Calculated results with some random noise added

With approximate HSE06 hybrid DFT, we obtain for a complex of a Sr substitutional on Hf and an Y substitutional on Hf in polar orthorhombic hafnium(IV) oxide (Pca2₁, No. 29) a binding energy E_b (positive means attraction) for (Sr_Hf–Y_Hf)′′′ from Sr_Hf′′ + Y_Hf′ of -0.42 eV.